Crystal & Space group & Method & Predicted VBM–CBM gap [eV] \\
\hline
YMoB$_{4}$ & Pbam & ML-DFT-HSE06 & 0.43 \\
AgAuTi$_{2}$O$_{4}$ & P-6m2 & ML-GW (G₀W₀@HSE06) & 1.33 \\
Li4Mg4Sb3As & Pm & ML-DFT-HSE06 & 1.61 \\
Cu2Ni3AuS3O6 & R-3 & ML-DFT-HSE06 & 0.00 \\
Ti(IH)Se & Cmc2$_{1}$ & ML-DFT-HSE06 & 1.62 \\
Ba$_{2}$CaY$_{2}$Bi$_{4}$ & C2/m & ML-DFT-HSE06 & 0.00 \\
Mg$_{3}$TaGa$_{2}$TeN$_{7}$ & I-42m & ML-DD-r²SCANH with spin-orbit coupling & 2.55 \\
Na$_{2}$CaOsO$_{6}$ & Cmce & ML-DFT-HSE06 & 2.06 \\
Rb$_{8}$LaTa$_{7}$Cl$_{2}$O$_{15}$ & P2$_{1}$2$_{1}$2$_{1}$ & ML-GW (G₀W₀@HSE06) & 2.49 \\
BiBSe$_{3}$O$_{9}$ & P-6 & ML-DFT-HSE06 & 4.86 \\
LaScO$_{3}$ (lanthanum scandium oxide) & Pnma & ML-HSEsol & 5.98 \\
Sr$_{5}$Mg$_{3}$Br$_{12}$ & P-62m & ML-DFT-HSE06 & 1.39 \\
KBaMgMn$_{2}$As$_{3}$ & P4/nmm & ML-DFT-HSE06 & 1.27 \\
Sc$_{2}$GeTe$_{4}$ & P321 & ML-GW (G₀W₀@r²SCAN) & 1.17 \\
MnSbS3 & Pnma & ML-DFT-HSE06 & 0.20 \\
Be$_{7}$Hg$_{8}$SnGe$_{16}$P$_{32}$ & I-4 & ML-HSEsol & 0.20 \\
B$_{2}$Au$_{2}$Se$_{2}$F$_{19}$ & P2$_{1}$ & ML-HSE06+D3 & 2.94 \\
Sr2InAlO5 & Ima2 & ML-DFT-HSE06 & 3.40 \\
Sc$_{5}$SeTe$_{4}$ & Immm & ML-DFT-HSE06 & 0.00 \\
KSbO3 & Pm-3m & ML-DFT-HSE06 & 1.42 \\
Hf$_{6}$H$_{8}$CuN$_{10}$O$_{2}$ & P2$_{1}$/c & ML-DFT-HSE06 & 2.69 \\
Sr$_{6}$NiPt & P-31c & ML-DFT-HSE06 & 0.00 \\
Li$_{6}$Zn$_{3}$Sb$_{2}$PF$_{12}$ & P-31c & ML-DFT-HSE06 & 0.00 \\
AgTa$_{2}$O$_{6}$ & C2/m & ML-DFT-HSE06 & 1.61 \\